These calculated values have been blurred a little, so none is exact

According to approximate r2SCAN, Br(i) in charge state -1 in HfO2 (monoclinic) (remark: The r2SCAN search in 240 sites also met a path whose top is at only about 1.2 eV) has a diffusion barrier (within the (1 0 0) plane) of 1.25 eV.